Estimated by a model fitted to DFT

| Compound | Functional | Remark | Interface separation energy [J/m2] |
|---|---|---|---|
| CuAu(101) [P4/mmm]/BiO₂(11-1) [C2/c] | ML-predicted r²SCAN+rVV10 | this method failed a lab check: work of separation | 1.23 |
| Ir₃Si(101) [I4/mcm]/SmSI(0001) [R-3m] | ML-predicted r²SCAN+rVV10 | this method failed a lab check: work of separation | 0.61 |